Calculated results with some random noise added

Within approximate HSE06, the 1NN complex of Ca occupying one Hf site with the Lu_Hf substitutional defect in monoclinic HfO2 (remark: the host may rearrange around Ca_Hf–Lu_Hf(-1)) is found to have a transition level below conduction band (-1/-3) of 4.13 eV.
Mg substituting Ga and migrating via a Ga vacancy in charge state -4 in zinc-blende GaAs was studied in approximate HSE06 (remark: The guest and the vacancy have formal charges of one sign, so they may repel, and be kept together only by the definition; In r2SCAN a form with the empty site further from the guest, or the host further rearranged, lies up to 0.2 eV below the lowest compact form; The r2SCAN search in 216 sites also met a path whose top is at only about 1.8 eV), where its migration barrier (in all three dimensions) equals 2.27 eV.
Ge on Si's site next to S on C's site in 4H-SiC was studied in approximate HSE06, where its +2/+1 level relative to the VBM equals 2.94 eV.